Machine-learning estimates for materials that may not exist (not simulated directly).

At the ML-r2SCAN level, BaLa2Eu3Zn3 [P-31m] shows an E_form (SOC) of -0.22 eV/atom.

According to ML-r2SCAN, Ta2Mn3Ga [R-3m] has an E_form (SOC) of -0.16 eV/atom.